- Nd9Ag3SnGe2S21 (Cmc21): ML-DFT (r2SCAN) (remark: 4f levels left out) pressure coefficient of the band gap dE_g/dP -10 meV/GPa
- RaTi(CoO3)2 (R-3m): ML-r2SCAN shifted to the HSE06 gap refractive index n_c at 589 nm 2.25
- La8Si3Sb3 (No. 5): ML-r2SCAN+rVV10 resistivity–mean free path product along the worst axis 44.6 ×10⁻¹⁶ Ω m²
- Ni5AgGe (No. 123): ML-DFT (r2SCAN) total solar absorptance of an opaque surface 33.5 %
- NaBa2InBr6 (No. 146): ML-r2SCAN+rVV10 shifted to the HSE06 gap direct absorption onset at α = 1 μm⁻¹ 4.14 eV
- K2NaMn9O3 (No. 187): ML-DFT (r2SCAN) Debye sound velocity v_D 2.97 km/s
- La5Sn2P2 (P-6): ML-r2SCAN+rVV10 electrical resistivity times electron MFP 53.5 ×10⁻¹⁶ Ω m²
- Mn9GaC2O40 (I-42d): ML-DFT (r2SCAN) lattice vibrational free energy at 100 K 80.1 meV per atom
- LiBr2 (No. 52): ML-r2SCAN and r2SCAN+rVV10 ε_ionic 8.8
- GeMoO4 (No. 13): ML-r2SCAN+U+rVV10 total magnetic moment per atom 0.000 μ_B/atom
- SrAgVO4 (No. 62), (100) surface: ML-DFT (r2SCAN) predicted surface bandgap E_g 2.62 eV
- Sr2CaLaS4 (No. 10): ML-r2SCAN+rVV10 electrical resistivity times electron MFP 29.9 ×10⁻¹⁶ Ω m²
- C11H12Cl4CuN2 (No. 15): ML-r2SCAN+rVV10 shifted to the HSE06 gap α_direct at λ = 589 nm 0.0 per μm
- ZrTi3AgSbRh5 (No. 164): ML-DFT (r2SCAN) −ε′/ε″ (633 nm) 0.00
- Ga5Ag2Au3S10 (No. 135): ML-HSE06+D3 average volume per atom 21.1 Å³/atom
- PrO(NO3) (No. 190): ML-DFT (r2SCAN) (remark: 4f levels left out) predicted smallest direct band-gap energy E_g,dir 2.93 eV
- SnTiO4 (No. 141): ML-r2SCAN + spin-orbit coupling conduction-band spin splitting 0.0 meV
- MgTa6Nb6Cr2Sn (No. 216): ML-DFT (r2SCAN) DOS at E_F with SOC 0.92 per eV per atom
- Ta2Mg (No. 139): ML-DFT (r2SCAN) real part of the dielectric function at 633 nm -0.7
- Ca3RuO5 (No. 57): ML-DFT (r2SCAN) magnetic energy difference ΔE = E_other − E_FM (lowest-energy other order) -5 meV per magnetic atom
- Ba8RhIn2 (No. 12): ML-DFT (r2SCAN) theoretical density 4.83 g/cm³
- Sr2Rh4InSn3 (No. 115): ML-DFT (r2SCAN) volume-normalised absorption cross-section of a small spherical particle in water over 700–1350 nm 5.64 μm²/μm³
- YMo6S8 (No. 148): ML-DFT (r2SCAN) elastic stiffness constant C12 55 GPa
- LuIClF (No. 160): ML-r2SCAN+rVV10 heat of formation with spin-orbit effects included -2.89 eV atom⁻¹